Estimates from a network trained on simulations for real and hypothetical materials (not calculations).

According to ML-r2SCAN, yttrium ruthenium iridium carbide (YRu2IrC) [P4/mmm, No. 123] has an ε2^inter(1.5 eV) of 15.

According to ML-r2SCAN, barium copper tin sulfide (BaCu2SnS4) [I222, No. 23] has a Weiss temperature θW of -18 K.

According to ML-r2SCAN, Mo11W intermetallic [Immm, No. 71] has a total density of states (TDOS) at EF of 0.52 per eV per atom.

According to ML-r2SCAN, Mg3ScRu12 intermetallic [P-6m2, No. 187] has a visible light transmittance of a 10 nm film of 11 %.